- LaRuTa4 (space group Cmcm): ML-r²SCAN reflectance at 650 nm 59.6 %
- La6RuCo2Pt (space group R3): ML-r²SCAN reflectance at 650 nm 55.5 %
- Ca3InIrSn2 (space group Imm2): ML-r²SCAN reflectance at 650 nm 48.3 %
- Na3Np4Pa2Ag3Se12 (space group R-3m, No. 166): ML-r²SCAN+rVV10 reflectance at 650 nm 21.5 %
- Ta7NbIr3Pd6Br (space group C2): ML-r²SCAN reflectance at 650 nm 55.4 %
- La5RuPt2 (space group Pbam, No. 55): ML-r²SCAN reflectance at 650 nm 55.9 %
- VNi4Rh (space group F-43m, No. 216): ML-r²SCAN reflectance at 650 nm 70.5 %
- Zr2AlSi8Mo21 (space group P4/mmm): ML-r²SCAN reflectance at 650 nm 59.5 %
- Rh3Te8 (space group R-3, No. 148): ML-r²SCAN reflectance at 650 nm 50.5 %
- Ni2MnCo (space group I4/mmm, No. 139): ML-r²SCAN reflectance at 650 nm 60.2 %
- LaAlZn6Co7 (space group R-3m): ML-r²SCAN reflectance at 650 nm 60.1 %
- Sr2Pt4In3Si (space group P-4m2, No. 115): ML-r²SCAN reflectance at 650 nm 67.6 %
- Ba2MgAu3Se4 (space group P-4m2): ML-r²SCAN reflectance at 650 nm 26.9 %
- Ca3YP16Pd8 (space group Fddd, No. 70): ML-r²SCAN reflectance at 650 nm 39.5 %
- Sc2FeIr5Bi2 (space group P4/mbm, No. 127): ML-r²SCAN reflectance at 650 nm 56.5 %
- Y3Sc3GeSbRh (space group Pmmm, No. 47): ML-r²SCAN reflectance at 650 nm 45.7 %
- HfCr8Mo3P4C4 (space group Cmcm): ML-r²SCAN reflectance at 650 nm 56.1 %
- LaCr2C2 (space group I4/mmm): ML-r²SCAN reflectance at 650 nm 52.2 %
- YRh2Ge2 (space group P-3): ML-r²SCAN reflectance at 650 nm 51.1 %
- Bi6AlCl (space group P4_2/mmc, No. 131): ML-r²SCAN reflectance at 650 nm 60.2 %
- Y5IrCu4 (space group P4/mmm): ML-r²SCAN reflectance at 650 nm 51.4 %
- Sc2SnSe (space group R-3m, No. 166): ML-r²SCAN+rVV10 reflectance at 650 nm 47.9 %
- Sr20Co5Ir3Rh2 (space group P4/mmm, No. 123): ML-r²SCAN reflectance at 650 nm 50.0 %
- Ba5Y4Zn5Si2Pd (space group Pm, No. 6): ML-r²SCAN reflectance at 650 nm 50.3 %